Calculated results with some random noise added

We ran approximate HSE06 on Al on Si's site next to a vacancy of Si in zinc-blende SiC (remark: Al_Si–v_Si can rearrange into a lower defect; v_Si can rearrange into a lower defect) and found that its binding energy of the -2 complex is -0.96 eV.
When a nearest-neighbor pair of O in place of one N atom and Mg on the Ga site in wurtzite GaN is calculated with approximate HSE06, the binding energy (positive if they attract) (between neutral defects) is 3.76 eV.
We ran approximate HSE06 on the first-neighbour pair formed by Sr at a site normally held by Hf and Mg occupying one Hf site in monoclinic HfO2 (remark: the host may rearrange around Mg_Hf–Sr_Hf(0); the host may rearrange around Sr_Hf(0)) and found that its binding energy of the 0 complex is 1.31 eV.
When the La_Zr-N_O complex in Hf0.5Zr0.5O2 in hafnia's polar orthorhombic form, with Hf and Zr in alternate (001) planes is calculated with approximate HSE06 (remark: the host may rearrange around La_Zr–N_O(+6); La_Zr–N_O(+6) may not be converged; the host may rearrange around La_Zr(+2); the host may rearrange around N_O(+7); N_O(+7) may not be converged), the pair binding energy for a Fermi level at the host's own trapped hole's level is 1.04 eV.
When Te at a site normally held by Si next to Sb at a site normally held by Si in diamond cubic Si in Fd-3m is calculated with approximate HSE06, the E_B (neutral) is 0.19 eV.
We ran approximate HSE06 on a complex of the F interstitial and Nb at a site normally held by Zr at nearest-neighbour separation in monoclinic ZrO2 (remark: Nb_Zr–F_i can rearrange into a lower defect; F_i can rearrange into a lower defect) and found that its binding energy (attraction positive) for Nb_Zr(+1) + F_i(-1) → Nb_Zr–F_i(0) is 0.16 eV.